Provenance: each value below was estimated by a machine-learned model emulating the named method, and none was calculated or measured. Some random noise has been added.

ML-predicted HSE06 puts the complex binding energy (sum of the two neutral formation energies minus that of the neutral pair) for the first-neighbour pair formed by a single S atom replacing Si and Fe substituting for Ge in SiGe, ordered as zinc blende (the real alloy is random) at about 2.1 eV.
Next is a film of Ru(0001) on HfO2(111) (baddeleyite structure) with N impurities at 1.3e15 cm⁻² at the interface (remark: not checked against measurements), where ML-predicted r2SCAN puts the impurity-modified work of separation at 0.1 J/m2.
Next is a single Al3SeV defect in germanium, where ML-predicted HSE06 puts the vacancy-dopant cluster binding energy (amount by which the neutral cluster lies below all its isolated neutral parts) at 3.6 eV.
If ML-predicted r2SCAN+rVV10 is used for the interface between Pd(111) and rock salt-type BaO(001) containing 0.66 ML of C (remark: this method failed a lab check: a work of adhesion's change between two substrates), the resulting relaxed film-substrate work of separation is 1.8 J/m2.
Entry for Cu(111) bonded to molybdenum disilicide-type WSi2(001) with 6.1 atoms of N per square nanometre in between (remark: not checked against measurements): ML-predicted r2SCAN relaxed film-substrate work of separation = 2.2 J/m².
Q: What is the ML-predicted HSE06 overall cluster binding energy (all species neutral, positive when more stable than the fully separated parts) for a vacancy with two Ge and two S on neighbouring lattice sites in Si? A: 6.0 eV.
Property: neutral-pair binding energy (positive when the pair is more stable than its separate neutral parts); system: the B vacancy and substitutional Cd on the B site on neighbouring sites in bulk hexagonal BN; ML-predicted HSE06 value: 3.9 eV.
Turning to one W atom in an interstitial position at the interface that SiGe(110) forms with Nb3Au2 (remark: an idealized interface), the ML-predicted r2SCAN dopant segregation energy (positive if the dopant prefers the semiconductor interior to every interface site) amounts to -3.6 eV.
Method: ML-predicted HSE06; property: pair binding energy (neutral charge states, negative if unbound); structure: the 1NN complex of H at an interstitial site with Bi substituting for O in cuprite Cu2O; value: about 1.86 eV.
If ML-predicted r2SCAN is used for the Se_Si substitutional defect at the interface of SiGe(110) with an overlayer of Hf2Cu (relaxed from COD 1524980) (remark: an idealized interface), the resulting best-site segregation energy (interface minus semiconductor interior) is -2.4 eV.
The ML-predicted r2SCAN functional places the segregation energy for interstitial Mo at an interface site in the IrSi (MnP type)/SiGe(110) stack (remark: an idealized interface) at -0.91 eV.
For the interfacial work of separation of an overlayer of TiN(001) on TiSi2(111) (C49 structure) with 1/2 ML of P at the buried interface (remark: not checked against measurements), ML-predicted r2SCAN yields 0.8 J/m2.
Based on ML-predicted r2SCAN, the relaxed work of separation (impurity left on the energetically preferred surface) for a film of W(110) on Ta-ended TaN(10-12) (tungsten carbide structure) with N at an areal density of 2.3 nm^-2 at the interface (remark: not checked against measurements) is estimated at 4.4 J/m2.
Q: What is the ML-predicted r2SCAN solute segregation energy (energy with the dopant at its preferred interface site less that with it in the semiconductor) for the C-on-Si substitution at the interface that SiGe(110) forms with V3Ge (remark: an idealized interface)? A: -0.8 eV.
The ML-predicted r2SCAN result for the dopant segregation energy (positive if the dopant prefers the semiconductor interior to every interface site) of an extra Pt atom between lattice sites placed at the Pd (fcc)-on-Si(111) interface (remark: an idealized interface) is about -1.80 eV.
Next is an interface between Hf5Ge3 and Si(111) containing one Mn atom in an interstitial position (remark: an idealized interface), where ML-predicted r2SCAN puts the dopant segregation energy at -3.69 eV.
